| Formula | Symmetry | Case | Functional | Remark | Result |
|---|---|---|---|---|---|
| In2Si2Se7 | R3m | - | ML-r2SCAN | - | electron effective mass 0.25 m_e |
| amorphous ZnInSnGaOx (Zn:In:Sn:Ga = 72:13:8:7) | - | - | ML-r2SCAN+rVV10 | a learned potential made the glass | energy of formation -1.6 eV atom⁻¹ |
| Cu7Te10 | P-1 | - | ML-r2SCAN | - | G-modulus 15 GPa |
| Rb2LiMnP4O16 | P-1, triclinic | - | ML-r2SCAN+U | without LO-TO splitting | ω_max(Γ) 1178 cm^-1 |
| amorphous Ba16.7Si12.7B11.4O59.2 | - | - | ML-r2SCAN+rVV10 | a learned potential made the glass | density (d) 4.0 g/cc |
| amorphous Al16.4Zn12Sn11.6O59.9 | - | - | ML-r2SCAN+rVV10 | a learned potential made the glass | energy of formation -2.3 eV atom⁻¹ |
| Mg4TiCo3Ag6Pd2 | I-4m2, tetragonal | - | ML-r2SCAN | - | heat of formation -0.1 eV atom⁻¹ |
| Ni2Pt | Immm | - | ML-r2SCAN | - | bare plasma frequency ω_pl 6.4 eV |
| Zn3Ta4O12 | Im-3, cubic | - | ML-r2SCAN | - | G-modulus 90 GPa |
| In2Si4O11 | P-1, triclinic | - | ML-r2SCAN | - | electronic part of the relative permittivity (ε_el) 2.8 |
| MgZrAlN3 | P321, trigonal | neutral nitrogen vacancy defect, N-rich growth conditions | ML-r2SCAN | - | ΔE_f 4.2 eV |
| KAgCl2(010) | C2/c, monoclinic | - | ML-r2SCAN+rVV10 | - | surface energy 0.3 J m⁻² |
| MgSO4(110) | F-43m, cubic | - | ML-r2SCAN+rVV10 | - | E_vac − E_VBM 8.0 eV |
| C10H8Br2N2Pd | C2/c, monoclinic | - | ML-r2SCAN+rVV10 | - | valence-band hole effective mass 8 m_e |
| amorphous Zr26.6Y5Ca3.9O64.5 | - | - | ML-r2SCAN | a learned potential made the glass | static relative permittivity ε_r 22 |
| BiIn6Ga2 | Immm, orthorhombic | - | ML-r2SCAN | - | heat of formation 0.0 eV atom⁻¹ |
| CoCuAl2Se4(101) | I-42m, tetragonal | from the bulk band edges | ML-HSE06 | - | E_vac − E_VBM 6.2 eV |
| I4/mmm MoSi2(101) on Fd-3m C(110) | - | - | ML-r2SCAN+rVV10 with HSE06 band edges | this method failed a lab check | Schottky barrier Φ_n 4.2 eV |
| Cd0.0625Zn0.9375O/In0.0625Al0.6875Ga0.25N on AlN(0001) | - | - | ML-HSE06 + spin-orbit coupling | this method failed a lab check | barrier height for electrons going from Cd0.0625Zn0.9375O to In0.0625Al0.6875Ga0.25N 1.2 eV |
| SiO2/HfO2 (amorphous, oxide dipole layer with Be/Lu = 50/50) | - | - | ML-r2SCAN | a learned potential made the glass; this method failed a lab check; the HfO2 is largely crystalline | Vth change -0.13 V |
| Zr3Ti4 | P63/m, hexagonal | - | ML-r2SCAN | - | G-modulus 37 GPa |
| AlAs/In0.4375Al0.1875Ga0.375As, pseudomorphic on InP(001) | - | - | ML-HSE06 + spin-orbit coupling | this method failed a lab check | barrier height for holes going from AlAs to In0.4375Al0.1875Ga0.375As -0.3 eV |
| NbFeSb (110) on Cs2PbCl6 (110) | - | - | ML-r2SCAN+rVV10 | this method failed a lab check | work of separation (WoS) 1.8 J m⁻² |
| LaZr2In | I4/mmm, tetragonal | - | ML-PBEsol | - | bulk elastic modulus 71 GPa |